A fitted model's guesses for known or invented materials.

ML-r2SCAN predicts that tetragonal Zr₁₂Be₃GeSeN₃ [P4/mmm, no. 123] has a plasma energy ħω_p (r2SCAN) of 2.66 eV. ML-r2SCAN predicts that the Zr₃Sr–a-HfSiO₄ interface (remark: a learned potential made the glass; this method failed a lab check) has an effective work function of 3.63 eV. ML-r²SCAN with HSE06 band edges predicts that In on Cd's site in Cu2CdSiSe4 [Pmn21] (remark: further charges may be stable) has a (+/0) charge transition level above the VBM of 1.37 eV. ML-r2SCAN predicts that cubic Rh₄SnSb₁₂ [Im3̄, no. 204] has an estimated band gap Eg of 0.00 eV. ML-r2SCAN gives orthorhombic Co₅Bi₂Sb₃Te₅ [Pmn2₁, no. 31] a formation energy of -0.11 eV per atom. ML-r2SCAN gives a neutral Ge monovacancy (V_Ge) in orthorhombic PdGe₂ [Pnnm, no. 58] (germanium-rich environment) a defect formation enthalpy ΔHf of 1.13 eV. ML-r2SCAN gives tetragonal Ba₅Tm₈Zn₄O₂₁ [I4/m, no. 87] a low-frequency dielectric constant of 18.6. an ML model of the study of a defect (r²SCAN, against HSE06's band edges) predicts that B substituting for P (B_P) in orthorhombic Cu₃PSe₂F₂ [Pmn2₁, no. 31] (remark: further charges may be stable) has a defect formation energy at mid-gap under the most favorable growth conditions of 2.00 eV. ML-r2SCAN gives CrIn2Sn8Te12 [R-3m] an estimated band gap Eg of 0.00 eV. ML-r2SCAN gives an isolated Ba solute atom in aluminum a solution enthalpy referenced to the pure solute element of 3.25 eV. ML-r²SCAN+rVV10 gives Ti₀.₅₇Ba₀.₃₂B₀.₁₁O₁.₆₂₅ glass (remark: a learned potential made the glass) a Young's modulus of 68 GPa. ML-r²SCAN+U predicts that monoclinic Ba₅Nb₂Fe₂CuO₁₄ [Pm, no. 6] has a hole eff. mass of 1.33 m_e. ML-DD-RSH-CAM with spin-orbit coupling gives ThP2O7 [Cmmm] an estimated band gap Eg of 9.75 eV. ML-r2SCAN predicts that rhombohedral ordered Hf₀.₂Ti₀.₈C [R3̄m, no. 166] has a K0 of 256 GPa. ML-r2SCAN gives cubic Nd₂Sn₂S₇ [Fd3̄m, no. 227] a K0 of 78 GPa. ML-PBEsol predicts that tetragonal PdHf₂Si₂ [I4/mmm, no. 139] has a K0 of 170 GPa. ML-r²SCAN+rVV10 predicts that rhombohedral Mn₃RhSe₆ [R3, no. 146] has a K0 of 76 GPa. ML-r2SCAN gives a (010) slab of triclinic MgH₄Sb₂O₈ [P1̄, no. 2] (from the bulk band edges) a valence band maximum below the vacuum level of 7.37 eV. an ML model of a dielectric-dependent hybrid with spin–orbit coupling gives the β-AlGaO₃–β-Al₁.₅Ga₀.₅O₃ heterointerface, strained to β-Al₀.₅Ga₁.₅O₃ (2̄01) (remark: this method failed a lab check) an Ec(β-Al₁.₅Ga₀.₅O₃) - Ec(β-AlGaO₃) of 0.38 eV. ML-r²SCAN with HSE06 band edges predicts that Cl on O's site in BaAl4O7 [Pmn21] (in the growth that favours it most) (remark: further charges may be stable) has a midgap formation energy of 0.38 eV. ML-r2SCAN gives an isolated Nb solute atom in cubic manganese metal [I4̄3m, no. 217] a solution enthalpy referenced to the pure solute element of -0.26 eV. ML-r2SCAN predicts that orthorhombic Mg₂Pd₉Hf₇ [Cmmm, no. 65] has an estimated band gap Eg of 0.00 eV. ML-r²SCAN+rVV10 predicts that R-3m PtCoO2(01-12) on P6/mmm YSi2(10-11), fit 4 (remark: this method failed a lab check) has a separation work of 2.37 J m-2. ML-r2SCAN gives tetragonal Ta₃Fe₆Cu₆AgPt [P4/mmm, no. 123] a G-modulus of 65 GPa.